formula, symmetry, method, result
Sc2MnCo3, #5, ML-r2SCAN, plasma frequency 2.75 eV
EuPt4In, #216, ML-r2SCAN, plasma frequency 3.27 eV
Zn3Al4, #186, ML-r2SCAN, unscreened plasma frequency ω_p from the r²SCAN functional 9.03 eV
MgCuAs2, #129, ML-r2SCAN, plasma frequency 5.75 eV
Th2ScC, Cmcm, ML-r2SCAN, unscreened plasma frequency ω_p from the r²SCAN functional 3.11 eV
Fe4Ni3Pt4, #166, ML-r2SCAN, plasma frequency 5.54 eV
Ca2AuAl6Nb4, #166, ML-r2SCAN, plasma frequency 2.78 eV
Nd3AlGa2Bi6, #160, ML-r2SCAN+rVV10, plasma frequency 2.41 eV
CaPt6Zn6, #71, ML-r2SCAN, plasma frequency 4.78 eV
CaPdPtAl5, #44, ML-r2SCAN, plasma frequency 5.16 eV
Ni2Cu7Zn3, Pbcm, ML-r2SCAN, plasma frequency 5.96 eV
HfRuPdGa, P-3m1, ML-r2SCAN, plasma frequency 4.04 eV
La7Zn4Cu8Pd3, #139, ML-r2SCAN, plasma frequency 3.10 eV
La2Rh2Mn, Immm, ML-r2SCAN, plasma frequency 2.90 eV
Co2Pd4As3, Amm2, ML-r2SCAN, plasma frequency 2.82 eV
Hf3SnHgAs6, R-3m, ML-r2SCAN+rVV10, plasma frequency 2.77 eV